compound, symmetry, case, functional, remark, result
MgNi2VO6, P1, -, ML-r2SCAN+U, -, E(VB) − E(VB−1) in the spin channel of the valence-band maximum 0.240 eV
Pd2Cu3P (palladium copper phosphide), R-3m, -, ML-DFT-r2SCAN, -, crystallographic density D_x 9.2 g/cm^3
SmInO2 (samarium indium oxide), Immm, -, ML-DFT-r2SCAN, -, ZPE 46.2 meV/atom
PrY3O6 (praseodymium yttrium oxide), C2, "Va_{O}×, at the O-rich extreme", ML-DFT-r2SCAN, 4f moments left out, total moment difference (final − initial) -0.01 μB
intermetallic Sr2CaCo4Bi3, P6_3/m, -, ML-r2SCAN+rVV10, -, 550 nm reflectance 44.2 %
TlNbI3At2Cl, Cc, -, ML-r2SCAN+rVV10, -, estimated E_g (direct) 0.84 eV
LiH(100)/NaLuS2(10-14) junction, -, -, ML-r2SCAN+rVV10, -, interface dipole Δ -0.60 eV
Ge2MnBr6, P-31m, -, ML-r2SCAN+U+rVV10, -, separation between the lowest conduction band and the next one of the same spin 0.19 eV